# Values estimated by a neural network (not simulated directly)

crystal  space group  system  functional  remark  transition level above valence band (0/-1) [eV]
HfNiSn  F-43m  Al on Sn's site  ML-r2SCAN with HSE06 band edges  further charges may be stable  0.01
orthorhombic Al$_2$GeO$_4$F$_2$  No. 62  Si-for-Al substitution  ML-DD-RSH-CAM  further charges may be stable  8.21
monoclinic Cu$_2$CdSiTe$_3$Se  No. 8  missing Cu atom  ML-r2SCAN+rVV10 with HSE06 band edges  further charges may be stable  0.03
monoclinic Ba$_3$Sb$_2$S$_7$  No. 15  N-for-S substitution  ML-r2SCAN+rVV10 with HSE06 band edges  further charges may be stable  1.76